## Zr4Mn3NiPd4F12 in P4/mmm
ML-DFT (r2SCAN) results
predicted bandgap: 0.00 eV

## triclinic NbMo3O8 in P1, No. 1
ML-r2SCAN+rVV10 results
predicted bandgap: 0.06 eV

## monoclinic Li2Co3WO8 in C2, No. 5
ML-r2SCAN+U results
predicted bandgap: 1.33 eV

## junction between SrZr0.25Ge0.75O3 and CaTiO3 (substrate: LaAlO3(001))
an ML model of a dielectric-dependent hybrid with spin–orbit coupling results
remark: this method failed a lab check
conduction band offset of CaTiO3 with respect to SrZr0.25Ge0.75O3: -0.83 eV

## Tb3Cu3Sb4 in I-43d, (321) surface
ML-DFT (r2SCAN) results
remark: 4f levels left out
ionization potential (IP): 4.31 eV

## a-Hf0.7La0.3O1.34N0.57/4H-SiC heterojunction
ML-r2SCAN with hybrid band edges results
remark: a learned potential made the glass; this method failed a lab check
conduction band discontinuity (Hf0.7La0.3O1.34N0.57 relative to 4H-SiC): 0.18 eV

## ZnCdSn2H4O8 in C2/c
ML-r2SCAN+rVV10 results
bulk elastic modulus: 102 GPa

## monoclinic Ba2(ClO2)4·7H2O in C2/c, No. 15
ML-DFT (r2SCAN) results
bulk elastic modulus: 26.7 GPa

## SnBi4As3 in R3m
ML-DFT (r2SCAN) results
average linear thermal expansivity at T = 300 K: 13.0 ppm/K

## monolayer SnSe2 on Tl(0001)
ML-r2SCAN+rVV10 with HSE06 band edges results
remark: this method failed a lab check
barrier height ΦBn: 0.04 eV

## triclinic ZnBeTe2 in P1, No. 1
ML-r2SCAN+rVV10 results
κL (avg., isotopically pure, 300 K, r2SCAN-BTE): 15.0 W/mK

## tetragonal La4ZnO4TeSe2 in I-4m2, No. 119
ML-DFT (r2SCAN) results
remark: without LO-TO splitting
highest Γ-point phonon frequency: 469 cm-1

## amorphous Si0.42Al0.4Sc0.1Ti0.08O1.07N0.46
an ML model of a learned potential results
dens.: 2.94 g cm⁻³

## NbPt2 in contact with N-terminated diamond(001)
ML-r2SCAN with HSE06 band edges results
remark: this method failed a lab check
barrier height ΦBn: 3.40 eV

## ZnSe(110)/AgI(100) interface
ML-r2SCAN+rVV10 results
remark: this method failed a lab check
work of separation (WoS): 0.24 J m-2

## amorphous P68Hf32 oxynitride with 30% N
ML-r2SCAN with HSE06's shift results
remark: a learned potential made the glass; this method failed a lab check
predicted Eg (Tauc): 4.67 eV